AlRh in contact with a-Al2O3, with 4.5 O/nm² at the interface; ML-DFT-r2SCAN (remark: a learned potential made the glass; this method failed a lab check); EWF: 4.8 eV
Mn in contact with a-Al2O3, with 7 O/nm² at the interface; ML-DFT-r2SCAN (remark: a learned potential made the glass; this method failed a lab check); EWF: 5.2 eV
crystalline Ta3ReC4 on amorphous Al2O3 with 2 O/nm² between them; ML-DFT-r2SCAN (remark: a learned potential made the glass; this method failed a lab check); EWF: 4.9 eV
VPt in contact with a-ZrO2; ML-DFT-r2SCAN (remark: a learned potential made the glass; this method failed a lab check); EWF: 4.3 eV
crystalline W3Ir in contact with a-SiO2; ML-DFT-r2SCAN (remark: a learned potential made the glass; this method failed a lab check); EWF: 4.5 eV
crystalline TiYC2 in contact with a-ZrO2, with 4.5 O/nm² at the interface; ML-DFT-r2SCAN (remark: a learned potential made the glass; this method failed a lab check); EWF: 3.5 eV
largely disordered Os3Nb in contact with a-Al2O3; ML-DFT-r2SCAN (remark: a learned potential made the glass; this method failed a lab check); EWF: 4.6 eV
Co3Zr in contact with a-ZrO2, with 2 O/nm² at the interface; ML-DFT-r2SCAN (remark: a learned potential made the glass; this method failed a lab check); EWF: 4.0 eV
largely disordered WTi in contact with a-ZrO2, with 4.5 O/nm² at the interface; ML-DFT-r2SCAN (remark: a learned potential made the glass; this method failed a lab check); EWF: 3.8 eV
crystalline Sr3SbC4 in contact with a-HfO2; ML-DFT-r2SCAN (remark: a learned potential made the glass; this method failed a lab check); EWF: 3.5 eV
largely disordered NbTl in contact with a-ZrO2, with 4.5 O/nm² at the interface; ML-DFT-r2SCAN (remark: a learned potential made the glass; this method failed a lab check); EWF: 4.1 eV
CaBa in contact with a-ZrO2, with 4.5 O/nm² at the interface; ML-DFT-r2SCAN (remark: a learned potential made the glass; this method failed a lab check); EWF: 3.5 eV
crystalline BeCr in contact with a-HfO2, with 2 O/nm² at the interface; ML-DFT-r2SCAN (remark: a learned potential made the glass; this method failed a lab check); EWF: 4.0 eV
largely disordered Ca3Ba in contact with a-HfO2; ML-DFT-r2SCAN (remark: a learned potential made the glass; this method failed a lab check); EWF: 3.2 eV
crystalline Ta3Pb on amorphous ZrO2 with 7 O/nm² between them; ML-DFT-r2SCAN (remark: a learned potential made the glass; this method failed a lab check); EWF: 3.9 eV
Pt3Pb in contact with a-HfO2, with 2 O/nm² at the interface; ML-DFT-r2SCAN (remark: a learned potential made the glass; this method failed a lab check); EWF: 5.2 eV
Au3Ti in contact with a-HfO2; ML-DFT-r2SCAN (remark: a learned potential made the glass; this method failed a lab check); EWF: 4.0 eV
Al in contact with a-SiO2; ML-DFT-r2SCAN (remark: a learned potential made the glass; this method failed a lab check); EWF: 3.9 eV
Be3Al in contact with a-Al2O3; ML-DFT-r2SCAN (remark: a learned potential made the glass; this method failed a lab check); EWF: 3.6 eV
RhTl in contact with a-Al2O3; ML-DFT-r2SCAN (remark: a learned potential made the glass; this method failed a lab check); EWF: 4.0 eV
crystalline WZrN2 in contact with a-HfO2, with 4.5 O/nm² at the interface; ML-DFT-r2SCAN (remark: a learned potential made the glass; this method failed a lab check); EWF: 4.4 eV
Zr3Os in contact with a-HfO2; ML-DFT-r2SCAN (remark: a learned potential made the glass; this method failed a lab check); EWF: 3.5 eV
Y3Re on amorphous SiO2; ML-DFT-r2SCAN (remark: a learned potential made the glass; this method failed a lab check); EWF: 3.1 eV
crystalline W3Zr on amorphous ZrO2; ML-DFT-r2SCAN (remark: a learned potential made the glass; this method failed a lab check); EWF: 3.8 eV